crystal, symmetry, theory, remark, result
Ba₃Ta/a-ZrO₂ stack, -, ML-r²SCAN, a learned potential made the glass, unrelaxed work of separation 2.97 J/m²
YRh2Zn, Pmmn, ML-r²SCAN, -, formation energy -0.65 eV per atom
"amorphous SiO₂/HfO₂ with a mixed-oxide dipole layer (75% Ga, 25% In)", -, ML-r²SCAN, a learned potential made the glass; this method failed a lab check; the HfO2 is largely crystalline, threshold shift 0.047 V
junction between Al₀.₁₂₅Ga₀.₈₇₅As₀.₅P₀.₅ and AlSb₀.₀₆₂₅As₀.₉₃₇₅ on In₀.₂₃₂₅Ga₀.₇₆₇₅As(001), -, ML-HSE06+SOC, this method failed a lab check, hole barrier from the first layer into the second 0.31 eV